The numbers that follow are not calculations or measurements: all are machine-learned estimates of what the specified method would give. Some random noise has been added.

Applied to a complex of substitutional Mg on the Si site and a single Cr interstitial at nearest-neighbour separation in silicon (remark: all defects neutral), ML-estimated HSE06 gives the binding energy as 2.4 eV.
Note on a vacancy whose nearest neighbours include three Zn in Ge: total binding energy (neutral cluster relative to all its separate neutral parts, positive if bound) with ML-estimated HSE06 is 3.1 eV.
[ML-estimated HSE06] The neutral-state binding energy for H on a host lattice site and a single Re atom replacing Si on neighbouring sites in silicon is about 2.41 eV.
Applied to SiGe, ordered as zinc blende (the real alloy is random) containing Sb occupying one Ge site and substitutional La on the Si site as nearest neighbours, ML-estimated HSE06 gives the neutral complex binding energy as about 1.7 eV.
Within the ML-estimated HSE06 approximation, the attachment energy (one extra neutral interstitial joining a neutral cluster, positive if bound) for one Co atom in an interstitial position attached to the Si2V cluster in Ge (Fd-3m) takes the value about 3.7 eV.
Our ML-estimated HSE06 estimate of the interstitial-to-cluster binding energy for an interstitial C atom bound to a cluster of four P substituted next to a vacancy in Si (Fd-3m) (remark: all defects neutral) is 0.8 eV.
